Approximate values from a learned model for real and hypothetical materials (not first-principles results)

When tetragonal Ba6In2GaSiGe4 [P-4m2] is calculated with ML-r²SCAN, the elastic constant (C66) is 24 GPa.